ML estimates for real and hypothetical materials (not first-principles results)

compound  space group  system  theory  remark  result
Nd2MgGe2  P4/mbm, #127  neutral Ge monovacancy, Ge-rich  ML-r2SCAN  -  formation energy E_f 2.54 eV
VCd2ClO5  P21/c, #14  H interstitial defect  ML-HSE06  further charges may be stable  (+1/0) charge transition level above the VBM 2.45 eV